Note: every value here is a machine-learned estimate of the named method's result; none was calculated or measured. Some random noise has been added.

In this work, the relaxed interfacial work of separation for the Cr(110)/Fe2P-type Pd2Si(11-21) stack with an amount of H equivalent to 0.88 ML between the layers (remark: this method has passed no lab check, and failed one on pairs that react) at the ML-r2SCAN+rVV10 level is 2.0 J/m².
In the case of the interface between Ga(010) and Y2O3(110) (bixbyite structure) containing 3.8 atoms of N per square nanometre (remark: not checked against measurements), the relaxed work of separation from ML-r2SCAN is about 1.43 J/m².
With exchange and correlation described by ML-r2SCAN+rVV10, the relaxed separation work for Au(111) deposited over 8.6e14 atoms/cm² of S on fluorite-type NiSi2(110) (remark: this method has passed no lab check, and failed one on pairs that react) is 0.7 J/m².
ML-r2SCAN predicts the relaxed separation energy per unit area for TaN(10-10) (tungsten carbide structure) coated with TiN(001), with 0.40 ML of S at the boundary (remark: not checked against measurements) to be about 0.16 J/m2.
The ML-r2SCAN+rVV10 result for the interfacial work of separation of the CuAu(101)/YB6(111) (calcium hexaboride structure) interface with B at an areal density of 7.8 nm^-2 (remark: this method has passed no lab check, and failed one on pairs that react) is 2.20 J/m².
